Estimates, from a fitted model

For each compound: ML-estimated band gap energy [eV]; ML-estimated formation enthalpy per atom [eV/atom]; ML-estimated highest phonon frequency [THz]; ML-estimated bulk modulus [GPa]
Ga0.42In0.58P 1.86, -0.42, 10.9, 76
Al2Ag2Bi2S2.7O0.3Cl8 2.24, -1.11, 16.8, 21.5
MgH1.66F0.34 5.23, -0.89, 47.5, 59
CsYHgS3 3.17, -1.51, 10.1, 34.2
Ag0.0068Cu0.6732Ga0.64Ge0.35S2 2.30, -0.66, 12.5, 65
Ca5Ge2P6 (No. 55) 1.16, -0.99, 11.5, 59
Na3Ta9(TeO8)4 3.89, -2.50, 28.8, 95
K2La3NaSe6 3.01, -1.99, 5.39, 34.5